Estimates for ideal, clean interfaces

1. orthorhombic BaPd(010)/rock-salt NaI(100): estimated r²SCAN+rVV10 (remark: this method failed a lab check: work of separation) work of separation 0.4 J/m²
2. cubic YIr2(110)/B2 PrMg(110): estimated r²SCAN+rVV10 work of separation 3.5 J/m²
3. P-6m2 ZrTe(11-20) on P-3m1 Sb2Te(0001): estimated r²SCAN+rVV10 work of separation 0.9 J/m²
4. rutile RuO2(110)/trigonal BaMg2As2(0001): estimated r²SCAN+rVV10 (remark: this method failed a lab check: work of separation) work of separation 1.8 J/m²
5. R3m NiS(11-20) on Fd-3m SrPd2(100): estimated r²SCAN+rVV10 work of separation 2.4 J/m²
6. Fdd2 PdF4(010) on R-3c RhF3(01-12): estimated r²SCAN+rVV10 work of separation 1.5 J/m²
7. P63/mmc Ru(10-10) on P-3m1 MgO2H2(0001): estimated r²SCAN+rVV10 (remark: this method failed a lab check: work of separation) work of separation 0.6 J/m²
8. trigonal SrSb2O6(10-11)/hexagonal CaIn2P2(0001): estimated r²SCAN+rVV10 work of separation 1.6 J/m²